# Output of a DFT surrogate for materials that may not exist (not first-principles results)

* ZnCdTeS in R3m, Al on Zn's site: ML-HSE06 hybrid DFT (remark: further charges may be stable) (+1/0) charge transition level above the VBM 1.25 eV
* ScPd3 contact to AlGaN2(10-10): ML-r2SCAN meta-GGA interface energy 0.95 J/m²
* cubic Cr in Im-3m, No. 229, dilute Si impurity: ML-r2SCAN meta-GGA heat of solution with respect to the pure elemental solute -0.51 eV
* monoclinic MoAs8Os7S8 in C2/c, No. 15: ML-r2SCAN+rVV10 modulus of rigidity 131 GPa
* melt-quenched amorphous Sc0.49Si0.41La0.1O1.71: ML-r2SCAN meta-GGA (remark: a learned potential made the glass) predicted E_gap (incl. tail states) 4.30 eV
* Fdd2 Ag2O3(010) on Fm-3m Au(111): ML-r2SCAN+rVV10 (remark: this method failed a lab check) ideal work of separation (W_sep) 2.12 J/m²
* P63mc InN(11-20) on a F-43m BAs(110) substrate: ML-r2SCAN+rVV10 (remark: this method failed a lab check) ideal work of separation (W_sep) 1.75 J/m²
* SrPt2Ge5 in Immm: ML-r2SCAN meta-GGA plasma frequency ω_p 4.33 eV